Estimates for ideal, clean interfaces

Pm-3n Mo3Ge(111) on Fm-3m Rh(111) by ML-r2SCAN+rVV10 => W_sep 5.02 J/m²
MoO2(001) [P4_2/mnm] on a FeAl6(111) [Cmcm] substrate by ML-r2SCAN+rVV10 => W_sep 2.2 J/m²
NiSi(111) [Pnma] on a LaS(100) [Fm-3m] substrate by ML-r2SCAN+rVV10 => W_sep 2.11 J/m²
TaSb2(10-1) [C2/m] on a Rb2Se(111) [Fm-3m] substrate by ML-r2SCAN+rVV10 (remark: this method failed a lab check: work of separation) => W_sep 0.39 J/m²